Surrogate-model predictions

Formula	Method	Remark	Work of separation [J/m²]
P4/mmm TiAlN2(110) [rock salt (100)] on F-43m TiNiSn(110)	estimated r²SCAN+rVV10	this method failed a lab check: work of separation	1.83
Pa-3 FeS2(100) on P-43m Cu3TaS4(100)	estimated r²SCAN+rVV10	-	0.98